- amorphous SiO2/Cr3Bi interface: ML-DFT-r2SCAN (remark: a learned potential made the glass; this method failed a lab check) EWF 4.17 eV
- amorphous Al2O3/Zr3W interface, interfacial oxygen 2 nm⁻²: ML-DFT-r2SCAN (remark: a learned potential made the glass; this method failed a lab check) EWF 3.66 eV
- amorphous HfO2/Ta3Cr interface: ML-DFT-r2SCAN (remark: a learned potential made the glass; this method failed a lab check) EWF 3.75 eV
- amorphous Al2O3/crystalline ZrWC2 interface: ML-DFT-r2SCAN (remark: a learned potential made the glass; this method failed a lab check) EWF 3.85 eV
- amorphous Al2O3/largely disordered PtY interface: ML-DFT-r2SCAN (remark: a learned potential made the glass; this method failed a lab check) EWF 3.40 eV
- amorphous SiO2/Zr3Ti interface: ML-DFT-r2SCAN (remark: a learned potential made the glass; this method failed a lab check) EWF 3.66 eV
- crystalline VN on amorphous HfO2: ML-DFT-r2SCAN (remark: a learned potential made the glass; this method failed a lab check) EWF 4.07 eV
- amorphous HfO2/Zn3Mn interface, interfacial oxygen 7 nm⁻²: ML-DFT-r2SCAN (remark: a learned potential made the glass; this method failed a lab check) EWF 4.47 eV
- amorphous HfO2/crystalline Au3MoRu4 interface, interfacial oxygen 7 nm⁻²: ML-DFT-r2SCAN (remark: a learned potential made the glass; this method failed a lab check) EWF 5.71 eV
- amorphous HfO2/crystalline MoNbC2 interface, interfacial oxygen 2 nm⁻²: ML-DFT-r2SCAN (remark: a learned potential made the glass; this method failed a lab check) EWF 5.24 eV
- Au3Sr on amorphous Al2O3: ML-DFT-r2SCAN (remark: a learned potential made the glass; this method failed a lab check) EWF 3.59 eV
- amorphous HfSiO4/largely disordered CuTi interface: ML-DFT-r2SCAN (remark: a learned potential made the glass; this method failed a lab check) EWF 3.98 eV
- Fe3Re on amorphous Al2O3: ML-DFT-r2SCAN (remark: a learned potential made the glass; this method failed a lab check) EWF 4.36 eV
- amorphous Al2O3/crystalline Ti3WN4 interface, interfacial oxygen 7 nm⁻²: ML-DFT-r2SCAN (remark: a learned potential made the glass; this method failed a lab check) EWF 5.86 eV
- largely disordered Cu3Zr on amorphous HfO2: ML-DFT-r2SCAN (remark: a learned potential made the glass; this method failed a lab check) EWF 3.72 eV
- amorphous HfSiO4/Zr3Co interface: ML-DFT-r2SCAN (remark: a learned potential made the glass; this method failed a lab check) EWF 3.89 eV
- amorphous HfO2/CdW interface: ML-DFT-r2SCAN (remark: a learned potential made the glass; this method failed a lab check) EWF 3.81 eV
- amorphous ZrO2/crystalline TaVN2 interface: ML-DFT-r2SCAN (remark: a learned potential made the glass; this method failed a lab check) EWF 3.65 eV
- amorphous Al2O3/LuTi interface, interfacial oxygen 4.5 nm⁻²: ML-DFT-r2SCAN (remark: a learned potential made the glass; this method failed a lab check) EWF 3.25 eV
- amorphous Al2O3/largely disordered CdPt interface, interfacial oxygen 4.5 nm⁻²: ML-DFT-r2SCAN (remark: a learned potential made the glass; this method failed a lab check) EWF 5.63 eV
- amorphous Al2O3/crystalline Nb3Au interface: ML-DFT-r2SCAN (remark: a learned potential made the glass; this method failed a lab check) EWF 4.08 eV
- crystalline OsPt on amorphous HfO2: ML-DFT-r2SCAN (remark: a learned potential made the glass; this method failed a lab check) EWF 5.04 eV
- amorphous HfO2/largely disordered CuTi interface, interfacial oxygen 7 nm⁻²: ML-DFT-r2SCAN (remark: a learned potential made the glass; this method failed a lab check) EWF 3.90 eV
- amorphous HfO2/crystalline Nb3Ti interface: ML-DFT-r2SCAN (remark: a learned potential made the glass; this method failed a lab check) EWF 3.73 eV
- crystalline Ti3HfN4 on amorphous HfO2: ML-DFT-r2SCAN (remark: a learned potential made the glass; this method failed a lab check) EWF 3.61 eV
- amorphous Al2O3/Ba3Rh interface, interfacial oxygen 2 nm⁻²: ML-DFT-r2SCAN (remark: a learned potential made the glass; this method failed a lab check) EWF 3.09 eV
- amorphous HfSiO4/Zr3Mo interface: ML-DFT-r2SCAN (remark: a learned potential made the glass; this method failed a lab check) EWF 3.92 eV
- amorphous Al2O3/largely disordered PtZr interface, interfacial oxygen 4.5 nm⁻²: ML-DFT-r2SCAN (remark: a learned potential made the glass; this method failed a lab check) EWF 3.96 eV
- amorphous HfO2/TaIn3 interface: ML-DFT-r2SCAN (remark: a learned potential made the glass; this method failed a lab check) EWF 4.04 eV
- amorphous ZrO2/Ru3Ag interface: ML-DFT-r2SCAN (remark: a learned potential made the glass; this method failed a lab check) EWF 4.19 eV
- amorphous HfO2/crystalline Co interface: ML-DFT-r2SCAN (remark: a learned potential made the glass; this method failed a lab check) EWF 4.46 eV
- Bi3Fe on amorphous HfO2: ML-DFT-r2SCAN (remark: a learned potential made the glass; this method failed a lab check) EWF 4.37 eV